The (-121) face of As2O3Rb6S4Te (P-1) was studied in ML-r²SCAN, where its ionisation energy equals 4.24 eV.
Within ML-r²SCAN, the (100) surface of Ca8Hf3GeO16 (P21/m) is found to have an ionisation energy of 5.60 eV.
The (01-1) surface of SiB2SeI7Cl (P-1) was studied in ML-r2SCAN+rVV10, where its ionisation energy equals 6.25 eV.
Within ML-r2SCAN+rVV10, the (100) face of Cs6F4S (Cmcm) is found to have an ionisation energy of 2.04 eV.
The (0001) surface of K2Sr2Au3Bi (R-3m) was studied in ML-r2SCAN+rVV10, where its ionisation energy equals 2.29 eV.
Within ML-r²SCAN, the (0001) face of CaLi2Te2 (P-3m1) is found to have an ionisation energy of 4.45 eV.
Within ML-r2SCAN+U, the (20-1) face of ordered K0.5Li0.5FeTi2O6 (C2/m) is found to have an ionisation energy of 5.47 eV.
The (001) face of ClF2In (C2/m) was studied in ML-r2SCAN+rVV10, where its ionisation energy equals 8.84 eV.
The (100) face of ordered RaSr0.5Ca1.5F6 (P2/m) was studied in ML-r2SCAN+rVV10, where its ionisation energy equals 7.44 eV.
The (110) surface of NaSc2F7 (Cmmm) was studied in ML-r²SCAN, where its ionisation energy equals 9.52 eV.
The (010) face of Ag2GeS4Sr (I222) was studied in ML-r²SCAN, where its ionisation energy equals 5.49 eV.
The (111) face of GdO6Sc3 (Ibca) was studied in ML-GGA-PBEsol, where its ionisation energy equals 5.78 eV.